Estimated by a model fitted to DFT

[estimated r2SCAN+rVV10] CoGa(110) on top of rhombohedral GeTe(11-20) (remark: this method failed a lab check: work of separation): work of separation = 1.57 J/m2
[estimated r2SCAN+rVV10] TaNi3(001) on top of AgAlO2(11-20) (remark: this method failed a lab check: work of separation): work of separation = 1.83 J/m2
[estimated r2SCAN+rVV10] hexagonal NbN(10-10) on top of MgMoN2(10-12) (remark: this method failed a lab check: work of separation): work of separation = 2 J/m2
[estimated r2SCAN+rVV10] CuInS2(101) on top of KI(110): work of separation = 0.46 J/m2